ML estimates for real and hypothetical materials (not simulated directly).

hexagonal C1 Hf2 Sb1 (space group #194)
functional: ML-DFT-r2SCAN
Im ε$_{inter}$ at ħω = 2 eV: 16.3

rhombohedral Cl1 H1 Pa1 Se1 (space group #160)
functional: ML-r2SCAN+rVV10
Im ε$_{inter}$ at ħω = 2 eV: 0.67

tetragonal Co3 Ge2 Hf1 (space group #82)
functional: ML-DFT-r2SCAN
Im ε$_{inter}$ at ħω = 2 eV: 21.5

rhombohedral C1 Pd2 V2 (space group #166)
functional: ML-DFT-r2SCAN
Im ε$_{inter}$ at ħω = 2 eV: 27.8

tetragonal Hf2 Ir2 Zn1 (space group #127)
functional: ML-DFT-r2SCAN
Im ε$_{inter}$ at ħω = 2 eV: 15.2

YMgBe26 (space group Pmn21)
functional: ML-DFT-r2SCAN
Im ε$_{inter}$ at ħω = 2 eV: 19.5

SrAu6Si3 (space group R3)
functional: ML-DFT-r2SCAN
Im ε$_{inter}$ at ħω = 2 eV: 19.7

triclinic Al2 Hf1 In1 Mg1 Ni1 (space group #1)
functional: ML-DFT-r2SCAN
Im ε$_{inter}$ at ħω = 2 eV: 25.5

triclinic Pd1 Sr2 Zn3 (space group #2)
functional: ML-DFT-r2SCAN
Im ε$_{inter}$ at ħω = 2 eV: 10.9

hexagonal Au3 Pr1 Tl2 (space group #194)
functional: ML-DFT-r2SCAN
Im ε$_{inter}$ at ħω = 2 eV: 17.9

monoclinic Nb2 O2 Pt1 Se4 (space group #12)
functional: ML-r2SCAN+rVV10
Im ε$_{inter}$ at ħω = 2 eV: 6.27

Sr2BiPm2 (space group Immm)
functional: ML-r2SCAN+rVV10
Im ε$_{inter}$ at ħω = 2 eV: 12.8

Ba2YbOsO6 (space group Fm-3m)
functional: ML-DFT-r2SCAN
Im ε$_{inter}$ at ħω = 2 eV: 0.85

tetragonal Ga7 Hf8 Rh8 Sn1 (space group #129)
functional: ML-DFT-r2SCAN
Im ε$_{inter}$ at ħω = 2 eV: 20.4

tetragonal As1 Cd1 Co1 Sr1 (space group #129)
functional: ML-r2SCAN+rVV10
Im ε$_{inter}$ at ħω = 2 eV: 8.5

FeAl3Pt2 (space group Cmmm)
functional: ML-DFT-r2SCAN
Im ε$_{inter}$ at ħω = 2 eV: 13.8